# Neural-network predictions

When Pt2Sn3Ge (P21) is calculated with ML-HSE06 with spin-orbit coupling, the predicted energy band gap is 0.00 eV.

When triclinic As<sub>5</sub>Cd<sub>2</sub>Ge<sub>3</sub>Hg<sub>2</sub>P<sub>2</sub> (P1) is calculated with ML-hybrid DFT (HSE06), the predicted energy band gap is 0.00 eV.